Hf-Pd-Cd compound Hf3Pd12Cd (P4/mmm, no. 123)
functional: ML-r²SCAN
ρ_calc: 12.6 g/cm^3